Estimates for ideal, clean interfaces

Calculations on a tetragonal Ta₂Ni (110)/cubic BaZrO₃ (100) junction with ML-r2SCAN+rVV10 (remark: this method failed a lab check: work of separation) yield a work of separation of 2.8 J/m².
With ML-r2SCAN+rVV10, we obtain for an α-Ga (100)/hexagonal La (0001) junction a work of separation of 2.48 J/m².
With ML-r2SCAN+rVV10, we obtain for a B2 HoMg (110)/cubic RbF (100) junction (remark: this method failed a lab check: work of separation) a work of separation of 0.48 J/m².
Calculations on a Pb (001)/BaWO₄ (001) stack with ML-r2SCAN+rVV10 (remark: this method failed a lab check: a work of adhesion's change between two substrates) yield a work of separation of 0.31 J/m².